Machine-learning estimates, not calculations

| Formula | Theory | Remark | Result |
|---|---|---|---|
| Ho(0001) [P6_3/mmc] on top of CuSbS2(001) [Pnma] | ML-predicted r²SCAN+rVV10 | this method failed a lab check: work of separation | work of separation (WoS) 3.4 J/m2 |
| K-terminated cubic perovskite-type KMgF3(001)–CoAl(110) interface | ML-predicted r²SCAN+rVV10 | this method failed a lab check: a work of adhesion's change between two substrates | interfacial cleavage energy 0.3 J/m2 |